Learned estimates of DFT results for real and hypothetical materials

ML-r2SCAN with HSE06 band edges run on monoclinic Ba2CaWO6 in #12, Mn_W defect (remark: further charges may be stable) finished: (+1/0) charge transition level above the VBM = 0.9 eV
ML-r2SCAN+rVV10 with HSE06 band edges run on tetragonal AgCd2YTe4 in #121, Y_Cd defect (remark: further charges may be stable) finished: (+1/0) charge transition level above the VBM = 1.8 eV
ML-DFT-HSE06 run on tetragonal AgCd2GaS4 in #121, H_i defect (remark: further charges may be stable) finished: (+1/0) charge transition level above the VBM = 2.0 eV
ML-r2SCAN with HSE06 band edges run on rhombohedral SrCdS2 in #166, In_Cd defect (remark: further charges may be stable) finished: (+1/0) charge transition level above the VBM = 2.3 eV